A fitted model's guesses for materials that may not exist

| crystal | symmetry | case | method | remark | result |
|---|---|---|---|---|---|
| Ni2Pd2Cu | Cmmm | - | ML-r²SCAN | - | ħω_p 5.8 eV |
| ZrTe3/4H-SiC(000-1) interface | - | - | ML-r2SCAN with HSE06 band edges | this method failed a lab check | Ec − EF at the interface 1.8 eV |
| Ti2SnN | R3m | - | ML-r²SCAN | - | bulk modulus B 151 GPa |
| Zn4InAlO7 | P63/mmc | (10-10) surface | ML-r²SCAN | - | ionization potential 5.8 eV |